# Estimates from a network trained on simulations for known or invented materials (not simulated directly)

When tetragonal CaAgCuCl4 in #136 is calculated with ML-r²SCAN, the predicted VBM–CBM gap is 2.0 eV.
When ZrCo7Ga16 in I4/mmm is calculated with ML-r²SCAN, the B0 is 122 GPa.